Neural-network predictions for materials that may not exist:

With ML-r²SCAN, we obtain for Ir<sub>8</sub>GaAl<sub>2</sub> (C2/m, #12) a reflectivity at 633 nm of 63.4 %.

With ML-r²SCAN, we obtain for LaV<sub>4</sub>Ge (Cmmm, #65) a reflectivity at 633 nm of 55.2 %.

With ML-r²SCAN, we obtain for Zr2Pd3B9 (C2/c) a reflectivity at 633 nm of 50.9 %.

With ML-r²SCAN, we obtain for SmMgMn (P-62m) a reflectivity at 633 nm of 59.7 %.

With ML-r²SCAN, we obtain for SrN<sub>2</sub>Al<sub>5</sub> (Immm, #71) a reflectivity at 633 nm of 46.6 %.

With ML-r²SCAN, we obtain for PdPt<sub>2</sub>Al<sub>4</sub> (R-3m, #166) a reflectivity at 633 nm of 66.5 %.

With ML-r²SCAN, we obtain for La<sub>2</sub>ScSe<sub>3</sub> (C2/m, #12) a reflectivity at 633 nm of 41.2 %.

With ML-r²SCAN, we obtain for La<sub>13</sub>Al<sub>3</sub>Ga<sub>3</sub>AgSn<sub>2</sub> (R-3m, #166) a reflectivity at 633 nm of 57.2 %.